Surrogate-model predictions

Compound & Space group & Case & Theory & Result \\
\hline
4H-SiC & - & Co on the Si site paired with a Si vacancy, q = -2 & estimated r2SCAN & migration barrier 3.06 eV \\
HfO2 & Pca21 & Mg on interstitial sites in the 0 charge state, polar orthorhombic & ML-HSE06 & migration energy 1.78 eV \\
Si & Fd-3m & C in interstitial configuration carrying total charge +2, diamond-cubic & ML-predicted HSE06 & kinetic barrier to long-range diffusion 0.92 eV \\
ZrO2 & - & +3 state of interstitial Al atoms, monoclinic & ML-predicted r2SCAN & activation energy for migration 2.22 eV \\
zircon-type hafnium orthosilicate & - & interstitial vanadium diffusion, net charge +5 & ML-predicted r²SCAN & migration barrier 1.11 eV \\
YOF & R-3m & Cr(i)(+2), rhombohedral & ML-estimated r2SCAN & migration energy 1.94 eV \\
Ga2O3 & - & interstitial Sb carrying total charge +1, β-phase & ML-predicted r2SCAN & migration barrier 0.61 eV \\